triclinic AgPd₂F₁₂ (space group P1̄)
functional: ML-HSE06
predicted E_gap: 1.49 eV

cubic Cs₂Sn₂Se₃ (space group I2₁3)
functional: ML-HSE06
predicted E_gap: 1.70 eV